Estimates for ideal, clean interfaces

We ran ML-predicted r2SCAN+rVV10 on the interface between Fe (110) and Mo2N (101) (remark: this method has passed no lab check, and failed one on pairs that react) and found that its work of separation is 3.9 J/m².
When VB2 (10-12) on a TaRu (101) substrate is calculated with ML-predicted r2SCAN+rVV10, the work of separation is 4.5 J/m².
We ran ML-predicted r2SCAN+rVV10 on MoP2 (010) on a hexagonal CdSe (11-20) substrate (remark: this method failed a lab check: work of separation) and found that its work of separation is 0.4 J/m².
We ran ML-predicted r2SCAN+rVV10 on Ta(110) on C(0001) (graphite structure) (remark: this method failed its lab check) and found that its work of separation is 1.2 J/m².
When ZnCl2 (100) on a CaWO4 (101) substrate is calculated with ML-predicted r2SCAN+rVV10, the work of separation is 0.7 J/m².
When InTe (110) on a Cu2HgSiTe4 (103) substrate is calculated with ML-predicted r2SCAN+rVV10 (remark: this method failed a lab check: work of separation), the work of separation is 0.5 J/m².
When V(110) on Zr-ended CaZrO3(010) (orthorhombic perovskite structure) is calculated with ML-predicted r2SCAN+rVV10 (remark: this method failed a lab check: a work of adhesion's change between two substrates), the work of separation is 2.2 J/m².
When Pt (111) on a TaSi2 (10-10) substrate is calculated with ML-predicted r2SCAN+rVV10, the work of separation is 4.7 J/m².